Calculated results with some random noise added

According to approximate HSE06, Al on La's site next to Hf on La's site in hexagonal La2O3 [P-3m1] (remark: the host may rearrange around Al_La–Hf_La(+2)) has a binding energy (positive if they attract) (Fermi level at the host's own trapped hole's level) of 0.32 eV.

At the approximate HSE06 level, a vacancy left by a missing O atom and the Sc vacancy side by side in cubic Sc2O3 [Ia-3] shows a transition level above valence band (-2/-3) of 5.58 eV.

At the approximate r2SCAN level, Se(As) diffusing via V(As) with charge -2 in zinc-blende GaAs shows an energy barrier for diffusion (excluding formation) (in all three dimensions) of 3.34 eV.

According to approximate HSE06, the Ag_Cd-P_Te complex in zinc-blende CdTe has a pair binding energy at total charge -1 of 0.36 eV.